Machine-learning estimates, not calculations

| Compound | Symmetry | Case | Functional | Remark | Result |
|---|---|---|---|---|---|
| cubic indium phosphide | F-43m, #216 | Re-H pair (Re_In–H_i) | ML-predicted DFT-HSE06 | shallow levels aren't counted | (3+/2+) charge transition level below the CBM 1.18 eV |
| zinc-blende ZnSe | - | Mo-Y pair (Mo_Zn–Y_Zn) | surrogate DFT-HSE06 | shallow levels aren't counted | (3+/2+) charge transition level below the CBM 2.13 eV |
| theta-aluminum oxide | - | N-Re pair (N_O–Re_Al) | ML-DFT-HSE06 | shallow levels aren't counted | (−/2−) charge transition level below the CBM 0.18 eV |